Machine-learning estimates, not calculations

compound; method; remark; work of separation [J/m²]
cubic YH₂(110) deposited on cubic TiIr₃(100); estimated r²SCAN+rVV10; -; 2.86
CsCl-type TmTl(110) deposited on cubic LaN(100); estimated r²SCAN+rVV10; this method failed a lab check: work of separation; 1.36
P-62m Pt2Ge(10-10) on Im-3m K(110); estimated r²SCAN+rVV10; -; 1.39
Os(0001) on V2C(110) (ζ-Fe2N structure); estimated r²SCAN+rVV10; this method has passed no lab check, and failed one on pairs that react; 5.27
R-3c NdAlO3(10-14) on I-42d CuAlS2(110); estimated r²SCAN+rVV10; -; 1.07
P-6m2 NbN(10-10) on Pnma ZrPtGe(101); estimated r²SCAN+rVV10; -; 2.17
P21/m MoTe2(001) on Fm-3m Li2Te(110); estimated r²SCAN+rVV10; this method failed a lab check: work of separation; 0.29
cubic MgAu(110) deposited on hexagonal NbSi₂(101̄0); estimated r²SCAN+rVV10; -; 2.16